Approximate values: calculated results with some random noise added.

The approximate HSE06 value of the 3D migration barrier for diffusion of silicon-site germanium via silicon vacancies in Si (Fd-3m, cubic, diamond-cubic, q = 0) is 0.61 eV.
We consider titanium interstitial migration in Cu2O (Pn-3m, cubic, cuprite, q = +2) (remark: At the lowest form or the saddle a carrier is only weakly bound, and spreads over much of the supercell; The lowest form's or the saddle's largest moves, in the smaller cell and then in HSE06, add up to over 0.8 Å, so HSE06's value is less sure; At the highest saddle the closed shell isn't the lowest electronic state), for which the approximate r²SCAN 3D migration barrier is about 0.4 eV.
Within approximate r²SCAN, the energy for As-site substitution in the seventh GaAs atomic plane with respect to the main interfacial site for Se in place of As or P at the interface of In0.5Ga0.5P on GaAs(001) (1.56×10¹⁴ per cm²) comes to 0.17 eV.
For the Eb for neutral pair from neutral constituents (positive if bound) of a W_Hf-O_i pair in ordered Hf0.5Zr0.5O2 (Pc, monoclinic, long-range-ordered alloy), approximate HSE06 yields about 2.61 eV.
Applied to Sc replacing Ga or In at the interface of In0.25Ga0.75N grown on GaN(0001) (2D concentration of 0.95×10¹⁴ atoms per cm²) (remark: a nearly equal site gives another shift), approximate r²SCAN gives the shift in band alignment of In0.25Ga0.75N with respect to GaN as 0.03 eV.
With the approximate r2SCAN+rVV10 functional, the Wad (unrelaxed) for ML ZrS3/TaN(100) (remark: the sheet didn't stay whole) works out to about 4.49 J m-2.
Our approximate HSE06 estimate of the Eb for neutral pair from neutral constituents (positive if bound) for S on As's site next to a vacancy of Ga in zinc-blende GaAs (F-43m) (remark: v_Ga can rearrange into a lower defect) is about 2.03 eV.
Within approximate r2SCAN+rVV10 with HSE06 band edges, the valence band offset (MgO relative to RuAs2) for Fm-3m MgO(100) on Pnnm RuAs2(101) comes to about -1.7 eV.
Property: site energy inside Si0.75Ge0.25 with respect to that inside Si; system: substitutional Sn on Ge or Si sites at the Si0.75Ge0.25/Si(001) interface (2D concentration of 1.69×10¹⁴ atoms per cm²) (remark: the alloy is an ordered stand-in); approximate r²SCAN value: 0.08 eV.
The entry for the GaAs1−xPx (x = 0.1875)/In0.375Al0.625As0.25P0.75 interface (substrate: AlP0.6875Sb0.3125(001)) records the approximate HSE06+SOC valence band offset (GaAs0.8125P0.1875 relative to In0.375Al0.625As0.25P0.75) as 0.44 eV.
Note that the approximate PBE0 Eb for (Hf_In-V_In)^{••} from Hf_In^{•} + V_In^{•} (positive if bound) for a Hf_In-V_In pair in bixbyite In2O3 (Ia-3, cubic) (remark: Hf_In–v_In(+2) can rearrange into a lower defect; the host may rearrange around Hf_In–v_In(+2); the host may rearrange around v_In(+1)) is -0.16 eV.
Method: approximate HSE06; property: (-/3-) charge transition level above the VBM; structure: a S_O-N_i pair in monoclinic HfO2 (P21/c, monoclinic) (remark: S_O–N_i(-1) can rearrange into a lower defect; S_O–N_i(-3) may not be converged; S_O–N_i can rearrange into a lower defect; a level of S_O–N_i may be missing); value: about 3.69 eV.
We report the approximate r²SCAN energy of segregation to the interface from within Si0.75Ge0.25 for substitutional C on Ge or Si sites at the Si0.75Ge0.25/Si(001) interface (2D concentration of 0.42×10¹⁴ atoms per cm²) (remark: the alloy is an ordered stand-in) as -0.06 eV.
With the approximate r2SCAN+rVV10 with HSE06 band edges functional, the conduction band offset (PrSF relative to ZnS) for the PrSF(001)/cubic ZnS(110) heterojunction (remark: 4f levels left out) works out to -2.00 eV.
We consider an Al_Zr-Y_Zr pair in monoclinic O2Zr, for which the approximate HSE06 Eb for (Al_Zr-Y_Zr)′′ from Al_Zr′ + Y_Zr′ (positive if bound) is about -0.22 eV.
The approximate r2SCAN+rVV10 with HSE06 band edges value of the hole injection barrier for VB2(10-11)/SrMg2N2(0001) (remark: this method failed a lab check: a barrier's change between two metals on one substrate) is about 0.5 eV.
With the approximate r²SCAN functional, the W_sep (unrelaxed) for crystalline AlNb on amorphous Al2O3 with 4.5 O/nm² between them (remark: a learned potential made the glass) works out to about 2.2 J m-2.
System: crystalline Ti3AlC4 deposited on a-HfO2, with 7 O/nm² at the interface (remark: a learned potential made the glass); functional: approximate r²SCAN; W_sep (unrelaxed): 3.84 J m-2.
